{"formula": "FePt(101) on top of Os(10-10)", "xc": "ML-r2SCAN+rVV10", "remark": "this method failed a lab check", "work of separation [J/m²]": 5.09}
{"formula": "Pnma YCuS2(001) on F-43m BAs(111)B", "xc": "ML-r2SCAN+rVV10 with HSE06 band edges", "valence offset (film less substrate) [eV]": -1.52}
{"formula": "Ti6OC2", "sg": "P-31m", "case": "(0001) surface", "xc": "ML-r²SCAN", "surface energy [J/m2]": 2.15}
{"formula": "BeInAsS", "sg": "No. 160", "case": "temperature: 300", "xc": "ML-r2SCAN+rVV10", "mean lattice thermal conductivity with one isotope of each element at 300 K by the Boltzmann equation in r2SCAN [W/(m K)]": 12.7}
{"formula": "V2Rh6Ir", "sg": "No. 12", "xc": "ML-r²SCAN", "predicted band gap [eV]": 0.00}
{"formula": "(140)-oriented Ag5PTe2Se4 surface", "sg": "No. 38", "xc": "ML-r2SCAN+rVV10", "work function [eV]": 5.20}
{"formula": "amorphous Ta71Si29 oxide", "xc": "ML-r2SCAN+rVV10", "remark": "a learned potential made the glass", "formation energy [eV/atom]": -3.00}
{"formula": "Li4V4O8N4H4·4H2O", "sg": "No. 2", "xc": "ML-r²SCAN", "remark": "without LO-TO splitting", "highest zone-center phonon [cm-1]": 3657}
{"formula": "amorphous Sb62S29Te9", "xc": "ML-r2SCAN+rVV10", "remark": "a learned potential made the glass", "formation energy [eV/atom]": -0.03}
{"formula": "Sn2NiCoO6", "sg": "No. 146", "xc": "ML-r2SCAN+U", "formation energy [eV/atom]": -1.63}
{"formula": "RbKGa24N24(N3)2", "sg": "P1", "xc": "ML-HSE", "predicted band gap [eV]": 2.26}
{"formula": "Sr3Pt3Zn", "sg": "No. 63", "xc": "ML-r²SCAN", "mean linear thermal expansion at 300 K [ppm/K]": 14.4}
{"formula": "ZnCuBi", "sg": "No. 216", "xc": "ML-r²SCAN", "resistivity at 300 K [μΩ cm]": 15.9}
{"formula": "(102)-oriented BaAgN surface", "sg": "No. 131", "xc": "ML-r2SCAN+rVV10", "surface energy [J/m2]": 0.77}
{"formula": "Ti5Al2C3(0001) on top of Cs2TeCl6(111)", "xc": "ML-r2SCAN+rVV10", "remark": "this method failed a lab check", "work of separation [J/m²]": 2.11}
{"formula": "junction between InGaP (In content 68.75%) and In0.25Al0.25Ga0.5As on GaSb(001)", "xc": "ML-HSE06 with spin–orbit coupling", "remark": "this method failed a lab check", "hole barrier from the first layer into the second [eV]": -0.23}